ML estimates for real and hypothetical materials (not calculations).

[ML-r²SCAN+rVV10 with HSE06 band edges] TiN(110)/1L-MoS2 contact (remark: this method failed a lab check): electron injection barrier = 0.33 eV
[ML-r²SCAN+rVV10] Gd3CuO6 [Ia-3]: predicted band gap = 0.59 eV
[ML-DFT-r2SCAN] tetragonal Cr2Ge3O12 [I-4]: ΔE_f = -1.68 eV/atom
[ML-DFT-r2SCAN] Y3NiGe3 [C2/m], (001) surface: surface energy σ = 1.12 J/m^2
[ML-DFT-r2SCAN] monoclinic RbNi2P3O10 [C2/c]: CBM effective mass = 32 m₀
[ML-r²SCAN+rVV10] glassy Ni42N58 (density 2.281 g/cm³) (remark: a learned potential made the glass): Young modulus = 124 GPa
[ML-r²SCAN+rVV10] tetragonal NbAs(001)/cubic BaZrO3(110) (remark: this method failed a lab check): work of separation W_sep = 2.17 J/m^2
[ML-DFT-r2SCAN] hexagonal AcRu2F6 (10-11) surface [P6/mmm]: E_vac − E_F = 4.57 eV
[ML-DFT-r2SCAN] orthorhombic Sr2ZrAlGa3Co4 [Amm2]: predicted band gap = 0.00 eV
[ML-DFT-r2SCAN] tetragonal Ca5Ag3 [I4/mcm], neutral v_Ca defect, Ca-rich: E_form = 1.14 eV
[ML-DFT-r2SCAN] bcc W, single strontium impurity atom: enthalpy of dissolution of the solute from its elemental form = 6.27 eV
[ML-r²SCAN+rVV10] tetragonal Tl2Ga4Te9 (501) surface [P4/m], from the bulk band edges: ionisation energy = 5.19 eV
[an ML model of a dielectric-dependent hybrid with spin–orbit coupling] junction between NaTaO3 and YGaO3, (001) orientation, at the in-plane lattice constant of NdScO3 (remark: this method failed a lab check): barrier height for electrons going from NaTaO3 to YGaO3 = 1.48 eV
[ML-r²SCAN+rVV10] triclinic In2SiS5 [P-1]: CBM effective mass = 0.35 m₀
[ML-HSEsol] triclinic LaSbBrF7 [P-1]: predicted band gap = 4.26 eV
[ML-DFT-r2SCAN] rhombohedral Sn3N4 [R-3m], at 300 K: isotopically pure lattice thermal conductivity = 31.9 W/(m·K)